Estimates from a network trained on simulations for materials that may not exist (not first-principles results).

monoclinic ordered Cd0.5Zn0.5Se in No. 8, indium incorporated on the cadmium sublattice by ML-HSE06 hybrid DFT (remark: further charges may be stable) => ε(+/0) − Ev 1.8 eV
Na14Cd2O9 in P-3, Cl on O's site by ML-HSE06 hybrid DFT (remark: further charges may be stable) => ε(+/0) − Ev 2.8 eV
tetragonal TcRbO4 in No. 88, hydrogen at an interstitial site by ML-DD-RSH-CAM (remark: further charges may be stable) => ε(+/0) − Ev 4.5 eV
tetragonal Al2La2CaO7 in No. 139, silicon incorporated on the aluminum sublattice by ML-HSE06 hybrid DFT (remark: further charges may be stable) => ε(+/0) − Ev 4.4 eV
tetragonal Sn2CdMgAs4 in No. 82, hydrogen at an interstitial site by ML-HSE06 hybrid DFT (remark: further charges may be stable) => ε(+/0) − Ev 0.8 eV
monoclinic Nb2Sr5O10 in No. 5, niobium vacancy by ML-HSE06 hybrid DFT (remark: further charges may be stable) => ε(+/0) − Ev 1.0 eV
hexagonal GaSb in No. 186, tellurium incorporated on the antimony sublattice by ML-HSE06 hybrid DFT (remark: further charges may be stable) => ε(+/0) − Ev 0.7 eV
monoclinic Pu2CeNa3S6 in No. 12, antisite plutonium on the cerium sublattice by ML-r²SCAN+rVV10 with HSE06 band edges (remark: further charges may be stable) => ε(+/0) − Ev 1.0 eV
rhombohedral WZrLi2O6 in No. 146, lithium vacancy by ML-HSE06 hybrid DFT (remark: further charges may be stable) => ε(+/0) − Ev 0.9 eV
ScIrSe3 in Pnma, Se on Sc's site by ML-r²SCAN+rVV10 with HSE06 band edges (remark: further charges may be stable) => ε(+/0) − Ev 0.5 eV
Dy3CuGeSe7 in P63, Mg on Cu's site by ML-r²SCAN with HSE06 band edges (remark: further charges may be stable; 4f levels left out) => ε(+/0) − Ev 2.0 eV
Ba9Ca17MnO27 in P3m1, W on Mn's site by ML-DD-RSH-CAM (remark: further charges may be stable) => ε(+/0) − Ev 4.1 eV
monoclinic In2Li2SeS3 in No. 5, fluorine incorporated on the selenium sublattice by ML-HSE06 hybrid DFT (remark: further charges may be stable) => ε(+/0) − Ev 1.9 eV
trigonal Zr8PSe4N7 in No. 164, tellurium incorporated on the nitrogen sublattice by ML-HSE06 hybrid DFT (remark: further charges may be stable) => ε(+/0) − Ev 1.0 eV
BaAgScSe3 in P21/m, I on Se's site by ML-HSE06 hybrid DFT (remark: further charges may be stable) => ε(+/0) − Ev 1.4 eV
rhombohedral Ga2MgSe2S2 in No. 166, silicon incorporated on the gallium sublattice by ML-r²SCAN+rVV10 with HSE06 band edges (remark: further charges may be stable) => ε(+/0) − Ev 2.1 eV
tetragonal TiNi2O4 in No. 91, hydrogen at an interstitial site by ML-r²SCAN with HSE06 band edges (remark: further charges may be stable) => ε(+/0) − Ev 3.0 eV
triclinic V2Bi4O11 in No. 2, hydrogen at an interstitial site by ML-HSE06 hybrid DFT (remark: further charges may be stable) => ε(+/0) − Ev 2.1 eV
C14H14Zr in Cc, C vacancy by ML-HSE06 hybrid DFT (remark: further charges may be stable) => ε(+/0) − Ev 0.3 eV
tetragonal GaNa13Ba2Cl20 in No. 122, chlorine vacancy by ML-DD-RSH-CAM (remark: further charges may be stable) => ε(+/0) − Ev 5.9 eV
monoclinic Cs2C2O4 in No. 14, bromine incorporated on the oxygen sublattice by ML-r²SCAN with HSE06 band edges (remark: further charges may be stable) => ε(+/0) − Ev 2.7 eV
tetragonal CaMgSe2 in No. 122, selenium self-interstitial by ML-HSE06 hybrid DFT (remark: further charges may be stable) => ε(+/0) − Ev 0.5 eV
monoclinic UMgO2Cl4 in No. 12, sulfur incorporated on the chlorine sublattice by ML-r²SCAN with HSE06 band edges (remark: further charges may be stable) => ε(+/0) − Ev 1.7 eV
triclinic Bi3LaO6 in No. 1, bismuth self-interstitial by ML-DD-RSH-CAM (remark: further charges may be stable) => ε(+/0) − Ev 2.9 eV